Read every value below as a machine-learned estimate of what the stated method would give, not as a calculation or measurement. Some random noise has been added.

ML-estimated r2SCAN predicts the impurity-modified work of separation for TiO2(100) (rutile structure) covered first with 2.5 atoms of O per square nanometre and then with Co(0001) (remark: not checked against measurements) to be about 0.9 J/m2.
What does ML-estimated r2SCAN+rVV10 give for the interfacial work of separation of the Rh(111)/HfO2(001) (tetragonal zirconia structure) interface after the addition of an amount of P equivalent to 0.83 ML (remark: this method failed a lab check: a work of adhesion's change between two substrates)? about 0.3 J/m².
Q: What is the ML-estimated r2SCAN relaxed interfacial work of separation for a layer of In(101) on a substrate of Hf-ended orthorhombic perovskite-type SrHfO3(101) with F at a coverage of 0.29 ML sandwiched between them (remark: not checked against measurements)? A: 0.8 J/m2.
ML-estimated r2SCAN+rVV10 separation energy per unit area (after relaxation, impurity kept on the side that minimizes the energy) for the interface between Y(0001) and ZrO2(001) (tetragonal zirconia structure) containing 10.6 atoms/nm² of H (remark: this method failed a lab check: a work of adhesion's change between two substrates): 2.2 J/m2.
For a system consisting of the Au(001)/ReB2(10-10) (rhenium diboride structure) interface with H at a coverage of 1/2 ML (remark: this method has passed no lab check, and failed one on pairs that react), the ML-estimated r2SCAN+rVV10 relaxed film-substrate work of separation is 2.1 J/m2.
Entry for the Ru(0001)/C-ended tungsten carbide-type WC(0001) junction incorporating 0.17 ML of Mg (remark: this method has passed no lab check, and failed one on pairs that react): ML-estimated r2SCAN+rVV10 relaxed film-substrate work of separation = 3.7 J/m2.
In the case of an overlayer of TiN(001) on TiSi-ended Mn5Si3-type Ti5Si3(0001) with B at a dose of 9.1e14 cm^-2 at the buried interface (remark: not checked against measurements), the work of separation (relaxed separated slabs minus the joined interface, per unit area, with the impurity on its preferred side) from ML-estimated r2SCAN is about 1.9 J/m2.
Method: ML-estimated r2SCAN; property: relaxed work of separation; structure: the Ga(010)/MgF2(100) (rutile structure) stack with a sheet density of 1.3e15 F atoms per cm² between the layers (remark: not checked against measurements); value: 0.4 J/m2.
If ML-estimated r2SCAN is used for the Bi(0001)/anti-rutile-type Ti2N(111) interface with O at an areal density of 13.2 nm^-2 (remark: not checked against measurements), the resulting relaxed work of separation (cost per unit area of detaching the film, with the impurity on the more favourable face) is about 0.1 J/m2.
With ML-estimated r2SCAN+rVV10, the relaxed separation work (lower of the values for leaving the impurity on the film or on the substrate) for Ti(0001) on Sr-ended orthorhombic perovskite-type SrHfO3(010) with 6.5 F atoms per square nanometre where the two meet (remark: this method failed a lab check: a work of adhesion's change between two substrates) is 1.31 J/m².
With ML-estimated r2SCAN, the interfacial work of separation (both surfaces relaxed, impurity retained by the one that binds it more strongly) for a film of Cr(110) on VN(110) (rock salt structure) with Mn at 2/3 monolayer coverage at the interface (remark: not checked against measurements) is 4.4 J/m2.
Q: What is the ML-estimated r2SCAN relaxed separation work for the In(101)/Al2O3(100) (β-gallia structure) junction incorporating O at a coverage of 3/4 ML (remark: not checked against measurements)? A: 0.5 J/m².
[ML-estimated r2SCAN+rVV10] The relaxed work of separation for B-ended ReB2(0001) (rhenium diboride structure) coated with Cu(111), with 0.78 ML of S at the boundary (remark: this method has passed no lab check, and failed one on pairs that react) is 0.8 J/m².
Based on ML-estimated r2SCAN+rVV10, the relaxed film-substrate work of separation for the Cu(001)/N-ended tungsten carbide-type TaN(10-12) interface with 1.1e15 atoms/cm² of H (remark: this method has passed no lab check, and failed one on pairs that react) is estimated at about 1.55 J/m2.
With the ML-estimated r2SCAN+rVV10 functional, the relaxed separation work for Ag(001) on Ru-ended caesium chloride-type RuSi(111) with H at an areal density of 9.4 nm^-2 between them (remark: this method has passed no lab check, and failed one on pairs that react) works out to 2.03 J/m2.
ML-estimated r2SCAN+rVV10 relaxed work of separation (cost per unit area of detaching the film, with the impurity on the more favourable face) for an interface holding 9.9 Cl atoms per square nanometre between Ir(001) and rutile-type TiO2(100) (remark: this method failed a lab check: a work of adhesion's change between two substrates): 0.55 J/m².
Note that the ML-estimated r2SCAN work of separation for Ag(111) in contact with Ta-ended aluminium diboride-type TaB2(0001) across an interface containing 6.9e14 B atoms per square centimetre (remark: not checked against measurements) is 2.75 J/m².
